# Properties predicted by machine learning for materials that may not exist (not first-principles results)

amorphous Be51Sr44Si5 oxide
functional: ML-DFT (r2SCAN)
remark: a learned potential made the glass
energy of formation: -3.00 eV atom⁻¹

Hf$_2$IrC$_3$ in P-3m1
functional: ML-DFT (r2SCAN)
room-temperature resistivity: 51 μΩ-cm